the SrZr0.5Sn0.5O3/Ba0.5Sr0.5ZrO3 heterojunction (substrate: LaScO3(001)) was studied in an ML model of a dielectric-dependent hybrid+SOC (remark: this method failed a lab check), where its conduction band offset Ec(Ba0.5Sr0.5ZrO3) − Ec(SrZr0.5Sn0.5O3) equals -0.99 eV.
SrZr0.25Sn0.75O3/BaZr0.5Sn0.5O3 on SrZrO3(001) was studied in an ML model of a dielectric-dependent hybrid+SOC (remark: this method failed a lab check), where its conduction band offset Ec(BaZr0.5Sn0.5O3) − Ec(SrZr0.25Sn0.75O3) equals 1.56 eV.
the β-In0.5Ga1.5O3/β-Al0.25Ga1.75O3 heterojunction (substrate: β-In0.25Ga1.75O3(001)) was studied in an ML model of a dielectric-dependent hybrid+SOC (remark: this method failed a lab check), where its conduction band offset Ec(β-Al0.25Ga1.75O3) − Ec(β-In0.5Ga1.5O3) equals 0.40 eV.
the β-Al0.5In0.25Ga1.25O3/β-Al1.5In0.25Ga0.25O3 heterojunction (substrate: β-Al1.5Ga0.5O3(−201)) was studied in an ML model of a dielectric-dependent hybrid+SOC (remark: this method failed a lab check), where its conduction band offset Ec(β-Al1.5In0.25Ga0.25O3) − Ec(β-Al0.5In0.25Ga1.25O3) equals 0.78 eV.
the PbHf0.75Ti0.25O3/Sr0.5Pb0.5ZrO3 heterojunction (substrate: PbSnO3(001)) was studied in an ML model of a dielectric-dependent hybrid+SOC (remark: this method failed a lab check), where its conduction band offset Ec(Sr0.5Pb0.5ZrO3) − Ec(PbHf0.75Ti0.25O3) equals 1.01 eV.
Within an ML model of a dielectric-dependent hybrid+SOC, the PbHfO3/KNbO3 heterojunction (substrate: Ba0.5Ca0.5Zr0.75Ti0.25O3(001)) (remark: this method failed a lab check) is found to have a conduction band offset Ec(KNbO3) − Ec(PbHfO3) of -0.93 eV.
LaScO3/Ba0.5Ca0.5Hf0.25Ti0.75O3 on SrTiO3(001) was studied in an ML model of a dielectric-dependent hybrid+SOC (remark: this method failed a lab check), where its conduction band offset Ec(Ba0.5Ca0.5Hf0.25Ti0.75O3) − Ec(LaScO3) equals -2.75 eV.
the Ba0.5Sr0.5Zr0.25Ti0.75O3/Ca0.5Pb0.5SnO3 heterojunction (substrate: PbTiO3(001)) was studied in an ML model of a dielectric-dependent hybrid+SOC (remark: this method failed a lab check), where its conduction band offset Ec(Ca0.5Pb0.5SnO3) − Ec(Ba0.5Sr0.5Zr0.25Ti0.75O3) equals 0.71 eV.
Within an ML model of a dielectric-dependent hybrid+SOC, the β-Al0.75Ga1.25O3/β-Al1.25In0.5Ga0.25O3 heterojunction (substrate: β-Al0.25In0.5Ga1.25O3(010)) (remark: this method failed a lab check) is found to have a conduction band offset Ec(β-Al1.25In0.5Ga0.25O3) − Ec(β-Al0.75Ga1.25O3) of -0.20 eV.
Within an ML model of a dielectric-dependent hybrid+SOC, K0.5Ag0.5NbO3/PbZr0.25Ge0.75O3 on SrTiO3(001) (remark: this method failed a lab check) is found to have a conduction band offset Ec(PbZr0.25Ge0.75O3) − Ec(K0.5Ag0.5NbO3) of 0.92 eV.
the β-Al1.25Ga0.75O3/β-Al1.5In0.5O3 heterojunction (substrate: β-Ga2O3(001)) was studied in an ML model of a dielectric-dependent hybrid+SOC (remark: this method failed a lab check), where its conduction band offset Ec(β-Al1.5In0.5O3) − Ec(β-Al1.25Ga0.75O3) equals -0.28 eV.
Within an ML model of a dielectric-dependent hybrid+SOC, the CaSn0.75Ti0.25O3/Sr0.5Pb0.5ZrO3 heterojunction (substrate: NdScO3(001)) (remark: this method failed a lab check) is found to have a conduction band offset Ec(Sr0.5Pb0.5ZrO3) − Ec(CaSn0.75Ti0.25O3) of 0.41 eV.
the LaAlO3/AgTaO3 heterojunction (substrate: LaAl0.5Ga0.5O3(001)) was studied in an ML model of a dielectric-dependent hybrid+SOC (remark: this method failed a lab check), where its conduction band offset Ec(AgTaO3) − Ec(LaAlO3) equals -1.72 eV.
Within an ML model of a dielectric-dependent hybrid+SOC, the NaTa0.25Sb0.75O3/BiScO3 heterojunction (substrate: PbZr0.75Sn0.25O3(001)) (remark: this method failed a lab check) is found to have a conduction band offset Ec(BiScO3) − Ec(NaTa0.25Sb0.75O3) of 1.16 eV.
the BiGaO3/LaAl0.5Lu0.5O3 heterojunction (substrate: NaTaO3(001)) was studied in an ML model of a dielectric-dependent hybrid+SOC (remark: this method failed a lab check), where its conduction band offset Ec(LaAl0.5Lu0.5O3) − Ec(BiGaO3) equals 2.60 eV.
Within an ML model of a dielectric-dependent hybrid+SOC, the NaSbO3/LaGaO3 heterojunction (substrate: PbSnO3(001)) (remark: this method failed a lab check) is found to have a conduction band offset Ec(LaGaO3) − Ec(NaSbO3) of 3.07 eV.
the Na0.5Ag0.5TaO3/CaHfO3 heterojunction (substrate: LaScO3(001)) was studied in an ML model of a dielectric-dependent hybrid+SOC (remark: this method failed a lab check), where its conduction band offset Ec(CaHfO3) − Ec(Na0.5Ag0.5TaO3) equals 2.35 eV.
the β-Al1.5Ga0.5O3/β-AlIn0.25Ga0.75O3 heterojunction (substrate: β-Ga2O3(001)) was studied in an ML model of a dielectric-dependent hybrid+SOC (remark: this method failed a lab check), where its conduction band offset Ec(β-AlIn0.25Ga0.75O3) − Ec(β-Al1.5Ga0.5O3) equals -0.73 eV.
the NaTa0.5Sb0.5O3/Ba0.5Sr0.5TiO3 heterojunction (substrate: KTa0.5Sb0.5O3(001)) was studied in an ML model of a dielectric-dependent hybrid+SOC (remark: this method failed a lab check), where its conduction band offset Ec(Ba0.5Sr0.5TiO3) − Ec(NaTa0.5Sb0.5O3) equals -0.92 eV.
β-Al0.75In0.25GaO3/β-Al1.25In0.5Ga0.25O3 on β-Al0.25In0.25Ga1.5O3(010) was studied in an ML model of a dielectric-dependent hybrid+SOC (remark: this method failed a lab check), where its conduction band offset Ec(β-Al1.25In0.5Ga0.25O3) − Ec(β-Al0.75In0.25GaO3) equals -0.09 eV.
Within an ML model of a dielectric-dependent hybrid+SOC, the Ba0.5Pb0.5TiO3/CaSnO3 heterojunction (substrate: BiScO3(001)) (remark: this method failed a lab check) is found to have a conduction band offset Ec(CaSnO3) − Ec(Ba0.5Pb0.5TiO3) of 0.55 eV.
the β-Al1.5In0.5O3/β-Al1.5Ga0.5O3 heterojunction (substrate: β-Al0.75In0.25GaO3(001)) was studied in an ML model of a dielectric-dependent hybrid+SOC (remark: this method failed a lab check), where its conduction band offset Ec(β-Al1.5Ga0.5O3) − Ec(β-Al1.5In0.5O3) equals 0.44 eV.
Within an ML model of a dielectric-dependent hybrid+SOC, the β-Al0.25In0.25Ga1.5O3/β-Al0.5Ga1.5O3 heterojunction (substrate: β-In0.25Ga1.75O3(001)) (remark: this method failed a lab check) is found to have a conduction band offset Ec(β-Al0.5Ga1.5O3) − Ec(β-Al0.25In0.25Ga1.5O3) of 0.30 eV.
the SrTiO3/KTa0.25Sb0.75O3 heterojunction (substrate: KTaO3(001)) was studied in an ML model of a dielectric-dependent hybrid+SOC (remark: this method failed a lab check), where its conduction band offset Ec(KTa0.25Sb0.75O3) − Ec(SrTiO3) equals -1.17 eV.
Within an ML model of a dielectric-dependent hybrid+SOC, the Sr0.5Pb0.5SnO3/Ba0.5Ca0.5HfO3 heterojunction (substrate: NdScO3(001)) (remark: this method failed a lab check) is found to have a conduction band offset Ec(Ba0.5Ca0.5HfO3) − Ec(Sr0.5Pb0.5SnO3) of 1.74 eV.
Within an ML model of a dielectric-dependent hybrid+SOC, the β-Al1.25Ga0.75O3/β-Al1.5Ga0.5O3 heterojunction (substrate: β-Ga2O3(−201)) (remark: this method failed a lab check) is found to have a conduction band offset Ec(β-Al1.5Ga0.5O3) − Ec(β-Al1.25Ga0.75O3) of 0.18 eV.
the BiAl0.75Ga0.25O3/Ba0.5Pb0.5ZrO3 heterojunction (substrate: BiAl0.75Ga0.25O3(001)) was studied in an ML model of a dielectric-dependent hybrid+SOC (remark: this method failed a lab check), where its conduction band offset Ec(Ba0.5Pb0.5ZrO3) − Ec(BiAl0.75Ga0.25O3) equals 0.64 eV.
the β-Al0.75Ga1.25O3/β-Al1.5In0.5O3 heterojunction (substrate: β-Al0.5In0.25Ga1.25O3(010)) was studied in an ML model of a dielectric-dependent hybrid+SOC (remark: this method failed a lab check), where its conduction band offset Ec(β-Al1.5In0.5O3) − Ec(β-Al0.75Ga1.25O3) equals 0.06 eV.
the PbHfO3/SrZrO3 heterojunction (substrate: Sr0.5Pb0.5Hf0.5Sn0.5O3(001)) was studied in an ML model of a dielectric-dependent hybrid+SOC (remark: this method failed a lab check), where its conduction band offset Ec(SrZrO3) − Ec(PbHfO3) equals 1.18 eV.
β-Al0.75Ga1.25O3/β-In0.25Ga1.75O3 on β-Al0.75In0.25GaO3(010) was studied in an ML model of a dielectric-dependent hybrid+SOC (remark: this method failed a lab check), where its conduction band offset Ec(β-In0.25Ga1.75O3) − Ec(β-Al0.75Ga1.25O3) equals -1.01 eV.
NaTa0.25Sb0.75O3/AgTa0.5Sb0.5O3 on LSAT(001) was studied in an ML model of a dielectric-dependent hybrid+SOC (remark: this method failed a lab check), where its conduction band offset Ec(AgTa0.5Sb0.5O3) − Ec(NaTa0.25Sb0.75O3) equals 0.32 eV.
Within an ML model of a dielectric-dependent hybrid+SOC, the Ba0.5Sr0.5HfO3/KTa0.25Sb0.75O3 heterojunction (substrate: KTaO3(001)) (remark: this method failed a lab check) is found to have a conduction band offset Ec(KTa0.25Sb0.75O3) − Ec(Ba0.5Sr0.5HfO3) of -3.23 eV.